Within ML-r2SCAN+rVV10, GaSiSb₅Os₃ [Cc] is found to have an average lattice thermal conductivity κ_L at 300 K without isotope scattering (Boltzmann transport equation, r2SCAN) of 12 W/mK.